compound  space group  case  theory  remark  result
Fm-3m Pt(111) on Pnma TiSi(110)  -  -  ML-r²SCAN+rVV10  -  contact potential 1.73 eV
tetragonal PbPd₃NiFe  No. 129  -  ML-r2SCAN  -  size of the spin polarisation at Fermi level 42.0 %
ZnZrPa2O8  P2  -  ML-r2SCAN  -  size of hydrostatic d 4.62 pC/N
cubic TiSi₄Ga  No. 216  -  ML-r2SCAN  -  interband ε2 (2 eV) 26.6
orthorhombic LuPoCl  No. 59  -  ML-r²SCAN shifted to the HSE06 gap+SOC  -  birefringence at 589 nm 1.05
triclinic Sn₂O₃  No. 2  evaluated at temperature T = 300 K  ML-r²SCAN+U  -  isochoric heat capacity 2.07 MJ/(m³ K)
TiTaMn2Co4  P4/mmm  -  ML-r2SCAN  -  magnetisation 1.271 T
triclinic C₁₆H₂₈CuN₄O₁₄  No. 2  -  ML-r²SCAN+rVV10  -  elastic constant (C12) 14 GPa
monoclinic Cu₅ZrLi₁₅Rb₂S₁₃  No. 11  neutral S-site vacancy (VS)  ML-r²SCANh  -  change of the net moment by a vacancy -0.003 μB
tetragonal Tl₃IrLa₄  No. 139  -  ML-r²SCAN+rVV10  probably metallic, and in good metals electrons carry most of the heat  minimum lattice thermal conductivity 0.315 W/(m K)
monoclinic CuCS₂  No. 6  -  ML-r2SCAN  -  largest longitudinal d 4.6 pC/N
La2RhZn  P21/m  -  ML-r2SCAN  -  resistivity times mean free path along best axis 14.2 ×10⁻¹⁶ Ω m²
AlFe4CoSiGe  P-4m2  -  ML-r2SCAN  -  wavelength (dip in reflectance) 437 nm
tetragonal GeAgVO  No. 129  -  ML-r2SCAN  -  mean phonon frequency 224 cm-1
monoclinic Cr₂GaAs₂RhO₁₁  No. 3  -  ML-r²SCAN shifted to the HSE06 gap  -  refractive index at 589 nm 2.27
monoclinic Nb₂ZrCaO₈  No. 3  evaluated at temperature T = 300 K  ML-r2SCAN  -  lattice thermal conductivity in 100 nm grains 3.09 W/(m K)
monoclinic Tb₂S₄O₁₁  No. 15  evaluated at temperature T = 300 K  ML-r2SCAN  -  tunnelling percent of conductivity 19.2
monoclinic GeTeAs₂S₇  No. 14  -  ML-r2SCAN  -  hydrostatic bulk modulus 12 GPa
Na3Tl2Ag5Br10  Pbam  -  ML-r2SCAN  -  cohesive energy 2.73 eV/atom
orthorhombic SrGeO₃  No. 62  La substituting for Sr (LaSr)  ML-r²SCAN with HSE06 band edges  further charges may be stable  transition level below conduction band (+1/0) 0.02 eV
MnNb4CoPt4O16  P21/m  -  ML-r²SCAN+U  -  log moment slope with log volume 0.09
hexagonal Al₂PtSr  No. 194  -  ML-r2SCAN  -  reflectance (633 nm) 57.2 %
rhombohedral Au₈Ga₃Sc₄Mg₃Li₆  No. 166  -  ML-r2SCAN  -  interband ε2 (1.25 eV) 30.5
Mg6PtBi2  P-62m  -  ML-r2SCAN  -  unscreened plasma energy of free electrons 4.22 eV